Machine-learning estimates, not calculations

I on O's site next to a vacancy of O in β-Ga2O3 in C2/m was studied in estimated DFT-HSE06, where its binding energy for Fermi energy at mid-gap (isolated defects minus complex) equals 0.08 eV.
Within estimated DFT-HSE06, a pair made of N at an interstitial site and a P dopant on a Si site (N<sub>i</sub>–P<sub>Si</sub>) in zinc-blende SiGe (atomically ordered alloy) (remark: shallow levels aren't counted) is found to have a (+1/0) thermodynamic transition level above the valence band edge of 0.09 eV.
Ag migration by the interstitial mechanism in Ge in Fd-3m (diamond-cubic, charge 0) was studied in ML-DFT-r2SCAN, where its migration barrier equals 0.26 eV.
Within surrogate DFT-HSE06, interstitial B diffusion in yttrium oxyfluoride in R-3m (rhombohedral, q = +1) is found to have a migration barrier of 0.97 eV.
A pair made of Co at an interstitial site and a P dopant on a C site (Co<sub>i</sub>–P<sub>C</sub>) in 4H-silicon carbide was studied in ML-estimated DFT-HSE06, where its binding energy for P<sub>C</sub><sup>•</sup> + Co<sub>i</sub><sup>×</sup> → (P<sub>C</sub>-Co<sub>i</sub>)<sup>•</sup> (isolated defects minus complex) equals 0.11 eV.
Within ML-estimated DFT-HSE06, a pair made of a Ti dopant on a Si site and a C dopant on an O site (TiSi–CO) in hafnon (hafnium silicate) is found to have a binding energy for Fermi energy at mid-gap (isolated defects minus complex) of 0.57 eV.
Within estimated DFT-r2SCAN, Ru migration by the vacancy mechanism in TiSi2 in Fddd (C54, on Si's site, paired with a vacancy of Si) is found to have a migration barrier of 1.4 eV.
Interstitial I diffusion in silicon in Fd-3m (diamond-cubic, q = +3) was studied in ML-DFT-r2SCAN, where its migration barrier equals 2.07 eV.
A pair made of Cl at an interstitial site and a substitutional Al impurity (Cl<sub>i</sub>–Al<sub>C</sub>) in diamond (carbon) was studied in ML-DFT-HSE06, where its binding energy for Al<sub>C</sub>′ + Cl<sub>i</sub>′ → (Al<sub>C</sub>-Cl<sub>i</sub>)′′ (isolated defects minus complex) equals 0.34 eV.
Within ML-predicted DFT-HSE06, Na on Zn's site next to a vacancy of O in InGaZnO4 in P2/m (an ordered alloy) (remark: shallow levels aren't counted) is found to have a (+1/-1) thermodynamic transition level above the valence band edge of 2.86 eV.
Within ML-predicted DFT-HSE06, a pair made of a W dopant on a Zr site and a Te dopant on an O site (WZr–TeO) in HZO in Pc (atomically ordered alloy) (remark: shallow levels aren't counted) is found to have a (-2/-3) thermodynamic transition level above the valence band edge of 5.01 eV.
Within ML-estimated DFT-HSE06, Ni on La's site next to interstitial Cr in hexagonal La2O3 in P-3m1 (remark: shallow levels aren't counted) is found to have a (+1/0) thermodynamic transition level above the valence band edge of 3.07 eV.
Within ML-predicted DFT-r2SCAN, interstitial As diffusion in zirconia in P2<sub>1</sub>/c (monoclinic, q = +1) is found to have a migration barrier of 2.73 eV.
A pair made of a P monovacancy and a S dopant on a P site (VP–SP) in 3C-gallium phosphide was studied in ML-estimated DFT-HSE06 (remark: shallow levels aren't counted), where its (0/-1) thermodynamic transition level above the valence band edge equals 1.73 eV.
Within ML-DFT-HSE06, a pair made of a Zr dopant on a Ga site and a Hf dopant on a Ga site (ZrGa–HfGa) in wurtzite gallium nitride is found to have a binding energy for neutral defects (isolated defects minus complex) of -0.19 eV.
A pair made of a Mg dopant on an Al site and a Lu dopant on a La site (MgAl–LuLa) in rhombohedral lanthanum aluminate was studied in ML-DFT-HSE06 (remark: shallow levels aren't counted), where its (+2/+1) thermodynamic transition level above the valence band edge equals 0.08 eV.